Surrogate-model predictions

1. P6/mmm LaZn5(11-21) on I41/amd Sn(100): ML-estimated r²SCAN+rVV10 work of separation per unit area 1.71 J m⁻²
2. film of cubic Gd2O3 (110) on monoclinic ZrSe3 (001): ML-estimated r²SCAN+rVV10 work of separation per unit area 1.04 J m⁻²
3. film of cubic BaZrO3 (100) on tetragonal Cu2CdSiTe4 (001): ML-estimated r²SCAN+rVV10 work of separation per unit area 0.83 J m⁻²
4. film of cubic YIr2 (111) on tetragonal MnO2 (101): ML-estimated r²SCAN+rVV10 (remark: this method failed a lab check: work of separation) work of separation per unit area 3.74 J m⁻²
5. W (110)/YB2 (10−11) stack: ML-estimated r²SCAN+rVV10 (remark: this method has passed no lab check, and failed one on pairs that react) interface separation energy 3.52 J m⁻²
6. P42/mnm SnO2(110) on Fm-3m NaF(100): ML-estimated r²SCAN+rVV10 work of separation per unit area 0.91 J m⁻²
7. Ni (111)/Ti-terminated Ti2AlC (0001) stack: ML-estimated r²SCAN+rVV10 (remark: this method has passed no lab check, and failed one on pairs that react) interface separation energy 5.27 J m⁻²
8. film of cubic YNi2 (111) on cubic Li (110): ML-estimated r²SCAN+rVV10 work of separation per unit area 1.79 J m⁻²
9. I4/mmm HfH2(101) on Cmcm YGe(111): ML-estimated r²SCAN+rVV10 work of separation per unit area 1.77 J m⁻²
10. film of orthorhombic HfTe5 (010) on cubic GaP (111)B: ML-estimated r²SCAN+rVV10 (remark: this method failed a lab check: work of separation) work of separation per unit area 0.33 J m⁻²
11. Fd-3m LuRh2(100) on I-42m Zr3GeO8(001): ML-estimated r²SCAN+rVV10 (remark: this method failed a lab check: work of separation) work of separation per unit area 2.75 J m⁻²
12. film of monoclinic BiVO4 (11-1) on hexagonal MoSe2 (0001): ML-estimated r²SCAN+rVV10 work of separation per unit area 0.32 J m⁻²
13. film of hexagonal Zr5Al3C (0001) on hexagonal Ta3AlC2 (0001): ML-estimated r²SCAN+rVV10 work of separation per unit area 4.52 J m⁻²
14. film of cubic TiTc (110) on cubic La2Zr2O7 (110): ML-estimated r²SCAN+rVV10 (remark: this method failed a lab check: work of separation) work of separation per unit area 1.32 J m⁻²
15. film of cubic Ir3Ge7 (110) on cubic NiMnSb (100): ML-estimated r²SCAN+rVV10 work of separation per unit area 2.68 J m⁻²
16. Zr (0001)/NbB (010) stack: ML-estimated r²SCAN+rVV10 (remark: this method has passed no lab check, and failed one on pairs that react) interface separation energy 4.38 J m⁻²